| Crystal | Space group | Case | Functional | Result |
|---|---|---|---|---|
| NpK2TlO5 | Immm, no. 71 | - | ML-DFT (r2SCAN) | electron effective mass 10.8 m_e |
| Ge2PtO4 | P4/ncc, no. 130 | (001) slab, from the bulk band edges | ML-hybrid DFT (HSE06) | ionization potential 5.93 eV |
| C (110) [Fd-3m] covered by GaF3 (01-12) [R-3c] | - | - | ML-r2SCAN+rVV10 with HSE06 band edges | valence offset (film less substrate) -4.55 eV |
| Y2Pt4Zn3Sn | P-4m2 | - | ML-DFT (r2SCAN) | plasma frequency 4.30 eV |
| Zn4YO10B3 | Cm, no. 8 | - | ML-DFT (r2SCAN) | electronic permittivity 3.20 |
| V4Bi6SrO20 | P-1, no. 2 | (001) slab | ML-DFT (r2SCAN) | ionization potential 6.20 eV |
| AlZn11Sc | Imm2, no. 44 | - | ML-DFT (r2SCAN) | plasma frequency 5.17 eV |
| BaB2S4 | R-3 | (01-15) surface | ML-r2SCAN+rVV10 | ionization potential 5.85 eV |